Values estimated by a neural network for real and hypothetical materials (not simulated directly):

With ML-DFT-r2SCAN, we obtain for CaCu2Si5 (space group Immm) an energy of the lowest plasmon mode of 16.1 eV.

With ML-DFT-r2SCAN, we obtain for Y2HfMnGaAu6 (space group P-6) an energy of the lowest plasmon mode of 12.3 eV.

With ML-DFT-r2SCAN, we obtain for TlRuGe (space group Pnma) an energy of the lowest plasmon mode of 15.5 eV.

With ML-DFT-r2SCAN, we obtain for La3Al3Si (space group Imm2) an energy of the lowest plasmon mode of 12.6 eV.

Calculations on La4Ga3Sn (space group I4/mmm) with ML-DFT-r2SCAN yield an energy of the lowest plasmon mode of 12.1 eV.

Calculations on La2Mg4NiPd (space group Amm2) with ML-DFT-r2SCAN yield an energy of the lowest plasmon mode of 11.1 eV.

With ML-DFT-r2SCAN, we obtain for Zr3CuPt2Zn3 (space group P-62m) an energy of the lowest plasmon mode of 14.1 eV.

Calculations on GaSb5 (space group P3m1) with ML-r2SCAN+rVV10 yield an energy of the lowest plasmon mode of 15.6 eV.

With ML-DFT-r2SCAN, we obtain for Zr3NiIr2Zn2Ge (space group Amm2) an energy of the lowest plasmon mode of 16.1 eV.

With ML-r2SCAN+rVV10, we obtain for Ti3Se2 (space group I4/mmm) an energy of the lowest plasmon mode of 19.5 eV.

Calculations on Sr3Ca2Pt2 (space group C2/m) with ML-DFT-r2SCAN yield an energy of the lowest plasmon mode of 7.4 eV.

Calculations on Pt7Ga (space group I4/mmm) with ML-DFT-r2SCAN yield an energy of the lowest plasmon mode of 23.7 eV.

With ML-DFT-r2SCAN, we obtain for MnSc2Ge2 (space group I4/mmm) an energy of the lowest plasmon mode of 16.1 eV.

With ML-DFT-r2SCAN, we obtain for YHo2Zn9 (space group R-3m) an energy of the lowest plasmon mode of 13.0 eV.

With ML-DFT-r2SCAN, we obtain for LaAlGe (space group Cm) an energy of the lowest plasmon mode of 13.7 eV.

With ML-DFT-r2SCAN, we obtain for Mn2CoPt (space group I4/mmm) an energy of the lowest plasmon mode of 16.0 eV.

With ML-DFT-r2SCAN, we obtain for Y3Rh2Ir (space group P4/mmm) an energy of the lowest plasmon mode of 11.3 eV.

With ML-DFT-r2SCAN, we obtain for Li2Ca2Ta3O10 (space group I4/mmm) an energy of the lowest plasmon mode of 1.3 eV.

Calculations on YThGe2 (space group Cmcm) with ML-DFT-r2SCAN yield an energy of the lowest plasmon mode of 14.8 eV.

With ML-DFT-r2SCAN, we obtain for CaNb2Sb5 (space group Immm) an energy of the lowest plasmon mode of 16.4 eV.

With ML-DFT-r2SCAN, we obtain for Hf2In4Fe17Ru34 (space group R3m) an energy of the lowest plasmon mode of 14.5 eV.

With ML-DFT-r2SCAN, we obtain for ScTiCu4 (space group F-43m) an energy of the lowest plasmon mode of 11.8 eV.

With ML-DFT-r2SCAN, we obtain for TaSiZn (space group Imma) an energy of the lowest plasmon mode of 19.3 eV.

Calculations on Ba2Ag4In3C (space group P-4m2) with ML-DFT-r2SCAN yield an energy of the lowest plasmon mode of 9.6 eV.